# Approximate values from a learned model for possibly hypothetical materials (not simulated directly)

Au3TaTe4 in P-43m, temperature: 300 by ML-r²SCAN+rVV10 -> mean lattice thermal conductivity with one isotope of each element at 300 K by the Boltzmann equation in r2SCAN 2.13 W/(m K)
NaYSSe in R3m, rhombohedral, temperature: 300 by ML-r2SCAN meta-GGA -> mean lattice thermal conductivity with one isotope of each element at 300 K by the Boltzmann equation in r2SCAN 4.0 W/(m K)
PdSiS3 in C2/m, at 300 K by ML-r²SCAN+rVV10 -> isotopically pure lattice thermal conductivity 18.7 W/(m K)
Na3Ho2Zr3N3O6 in P4, temperature: 300 by ML-r2SCAN meta-GGA -> mean lattice thermal conductivity with one isotope of each element at 300 K by the Boltzmann equation in r2SCAN 4.5 W/(m K)
Sr₁₄Si₃As₁₂ in Pc, monoclinic by ML-r²SCAN+rVV10 -> mean lattice thermal conductivity with one isotope of each element at 300 K by the Boltzmann equation in r2SCAN 1.31 W/(m K)
Be2SiO4 in C2/m by ML-r2SCAN meta-GGA -> mean lattice thermal conductivity with one isotope of each element at 300 K by the Boltzmann equation in r2SCAN 65 W/(m K)
Li8CeO6 in R-3, at 300 K by ML-r2SCAN meta-GGA -> isotopically pure lattice thermal conductivity 3.4 W/(m K)
Cd2GeSe4 in I-42m by ML-r²SCAN+rVV10 -> mean lattice thermal conductivity with one isotope of each element at 300 K by the Boltzmann equation in r2SCAN 2.81 W/(m K)
BaMgZnSb2 in P3m1, temperature: 300 by ML-r2SCAN meta-GGA -> mean lattice thermal conductivity with one isotope of each element at 300 K by the Boltzmann equation in r2SCAN 2.65 W/(m K)
HgTiO₃ in R-3, rhombohedral, 300 K by ML-r2SCAN meta-GGA -> isotopically pure lattice thermal conductivity 3.3 W/(m K)
Sr₃CaHf₄O₁₂ in Pm, monoclinic by ML-r2SCAN meta-GGA -> mean lattice thermal conductivity with one isotope of each element at 300 K by the Boltzmann equation in r2SCAN 3.7 W/(m K)
Zr₅TiO₁₂ in Pc, monoclinic by ML-r2SCAN meta-GGA -> mean lattice thermal conductivity with one isotope of each element at 300 K by the Boltzmann equation in r2SCAN 3.4 W/(m K)
NaCuSi₃S₇ in P3₁, trigonal by ML-r²SCAN+rVV10 -> mean lattice thermal conductivity with one isotope of each element at 300 K by the Boltzmann equation in r2SCAN 1.21 W/(m K)
TlIO₃ in Pmn2₁, orthorhombic, 300 K by ML-r2SCAN meta-GGA -> isotopically pure lattice thermal conductivity 0.59 W/(m K)
Sn5P12S5 in Pm, at 300 K by ML-r²SCAN+rVV10 -> isotopically pure lattice thermal conductivity 2.04 W/(m K)
Cs3V5O14 in P-1, temperature: 300 by ML-r²SCAN+rVV10 -> mean lattice thermal conductivity with one isotope of each element at 300 K by the Boltzmann equation in r2SCAN 0.72 W/(m K)
NaSrAsO4 in P3121 by ML-r2SCAN meta-GGA -> mean lattice thermal conductivity with one isotope of each element at 300 K by the Boltzmann equation in r2SCAN 1.46 W/(m K)
BaSO₃ in P2₁/c, monoclinic, 300 K by ML-r2SCAN meta-GGA -> isotopically pure lattice thermal conductivity 1.57 W/(m K)
HgGa₂S₄ in I-4, tetragonal, 300 K by ML-r²SCAN+rVV10 -> isotopically pure lattice thermal conductivity 2.51 W/(m K)
InZn3GaO6 in Cc by ML-r2SCAN meta-GGA -> mean lattice thermal conductivity with one isotope of each element at 300 K by the Boltzmann equation in r2SCAN 17.6 W/(m K)
Sr4CdAs2SeS in P-1, temperature: 300 by ML-r2SCAN meta-GGA -> mean lattice thermal conductivity with one isotope of each element at 300 K by the Boltzmann equation in r2SCAN 1.94 W/(m K)
BaCa₃SiBiAs₃ in Cc, monoclinic, temperature: 300 by ML-r²SCAN+rVV10 -> mean lattice thermal conductivity with one isotope of each element at 300 K by the Boltzmann equation in r2SCAN 1.17 W/(m K)
MgTaBe₅AgTe₈ in C2, monoclinic, temperature: 300 by ML-r2SCAN meta-GGA -> mean lattice thermal conductivity with one isotope of each element at 300 K by the Boltzmann equation in r2SCAN 4.5 W/(m K)
Ra₃Fe₂TeO₉ in P-1, triclinic, 300 K by ML-r²SCAN+U -> isotopically pure lattice thermal conductivity 2.24 W/(m K)